Output of a DFT surrogate for materials that may not exist (not calculations)

With an ML model of a learned potential, we obtain for a-SiSbTeS (atomic ratio Si:Sb:Te:S = 13:27:11:49) a dens. of 3.6 g/cm3.

With ML-r²SCAN, we obtain for the (01-15) surface of NaScO2 in R-3m (from the bulk band edges) an E_vac − E_VBM of 5.1 eV.

Calculations on pyroxene CaCoGe2O6(20-1) (from the bulk band edges) with ML-HSE06 yield an E_vac − E_VBM of 6.2 eV.

With ML-r²SCAN, we obtain for TaMnSi2 in Cmmm, no. 65 a formation energy per atom of -0.4 eV atom⁻¹.

With ML-r²SCAN with HSE06 band edges, we obtain for a Si dopant on a vanadium site (Si_{V}) in calcium pyrovanadate in C2/m, no. 12 (remark: further charges may be stable) an ε(0/-) − E_v of 1.6 eV.

Calculations on Cs3NaZn2H8 in P-3m1, no. 164 with ML-HSE06 yield an estimated energy gap of 4.8 eV.

With ML-r²SCAN with HSE06 band edges, we obtain for a missing Al atom (VAl) in aluminium iodate in P63, no. 173 (remark: further charges may be stable) an ε(+/0) − E_v of 1.9 eV.

With ML-HSE06 with spin–orbit coupling, we obtain for CdS0.8125Te0.1875/ZnSe0.3125Te0.6875 on InP(001) (remark: this method failed a lab check) a valence band offset of CdS0.8125Te0.1875 with respect to ZnSe0.3125Te0.6875 of -0.7 eV.

Calculations on I4/mmm In(001) on P6322 Ni3N(10-11), fit 3 with ML-r²SCAN+rVV10 (remark: this method failed a lab check) yield a W_sep of 3.1 J m⁻².

Calculations on Al2SbSe in R3m, no. 160 with ML-HSE06 yield an estimated energy gap of 0.3 eV.

Calculations on a Si-on-Na antisite defect (SiNa) in NaSi2N3 in Cmc21, no. 36 with ML-HSE06 (remark: further charges may be stable) yield an ε(0/-) − E_v of 4.0 eV.

Calculations on Hf2Ir3Al9 in Cmcm, no. 63 with ML-r²SCAN yield an ω_p of 2.4 eV.